Estimated by a model fitted to DFT

the K2Pt(111)/SrSi6N8(010) interface was studied in ML-predicted r2SCAN+rVV10, where its interfacial work of separation equals 0.62 J/m².